Rough figures, taken from calculations and perturbed at random

[approximate HSE06] β-Ga2O3, complex of Li substituting for Ga and N in place of one O atom (remark: Li_Ga–N_O(+5) has rearranged away from the named sites; the host may rearrange around Li_Ga–N_O(+5); Li_Ga–N_O(+5) may not be converged): binding energy (Fermi level at the host's own trapped hole's level) = 3.94 eV
[approximate HSE06] wurtzite ZnO, complex of Ga at a site normally held by Zn and Cl occupying one O site at nearest-neighbour separation: binding energy for E_F pinned at mid-gap = -0.84 eV
[approximate HSE06] wurtzite GaN (P63mc), complex of a Si atom occupying a Ga site and a V_Ga vacancy: binding energy (positive if they attract) (Fermi level at mid-gap) = 1.02 eV
[approximate HSE06] HfZrO4 (Pc), Si-on-Hf substitution next to Ta on the Hf sublattice, an ordered alloy: energy lowering upon pairing, Si_Hf(-1) + Ta_Hf(0) → Si_Hf–Ta_Hf(-1) = 0.31 eV
[approximate HSE06] c-In2O3, C substituting for O and Zn occupying one In site on neighbouring sites: neutral complex dissociation energy = 4.12 eV
[approximate HSE06] bulk 2H-MoS2, substitutional F on the S site and F on the S sublattice on neighbouring sites: binding energy for E_F pinned at the conduction band's bottom = 0.7 eV
[approximate HSE06] bixbyite Y2O3, single O vacancy with N on the O sublattice as its nearest neighbour (remark: N_O–v_O(+5) may not be converged): binding energy (positive if they attract) (N_O(+3) + v_O(+2) → N_O–v_O(+5)) = -1.2 eV
[approximate HSE06] sapphire (Al2O3), complex of C on the Al site and N at an O site (remark: the host may rearrange around C_Al(-2)): pair binding energy (C_Al(-2) + N_O(-1) → C_Al–N_O(-3)) = 1.33 eV